Estimates from a network trained on simulations for known or invented materials:

crystal	space group	method	remark	result
film of Rb3AuO(110) on cubic SrZrO3(110)	-	ML-r2SCAN+rVV10 with HSE06 band edges	-	valence offset (film less substrate) 2.41 eV
crystalline RuTa on amorphous HfO2	-	ML-r²SCAN	a learned potential made the glass; this method failed a lab check	effective work function 4.02 eV
P63/mmc Sm(0001) on C2/m AlNbO4(20-1), fit 4	-	ML-r2SCAN+rVV10 with HSE06 band edges	this method failed a lab check; 4f levels left out	electron barrier 0.60 eV
Si4H14Cl2N2	P2_1/c	ML-r2SCAN+rVV10	-	hole mass 3.6 m_e
Ti2Li2K2S7	C2/c	ML-r2SCAN and r2SCAN+rVV10	-	electronic permittivity 4.79
amorphous As78Sc14Ti6Ta2 oxynitride with 37% N	-	ML-r²SCAN	a learned potential made the glass	formation energy -1.55 eV/atom
Al(111)/RbAu(110)	-	ML-r2SCAN+rVV10 with HSE06 band edges	this method failed a lab check	electron barrier -0.15 eV
AlN/In0.125Al0.625Ga0.25N grown on GaN(10−10)	-	ML-HSE06 with spin–orbit coupling	this method failed a lab check	electron barrier from the first layer into the second -0.95 eV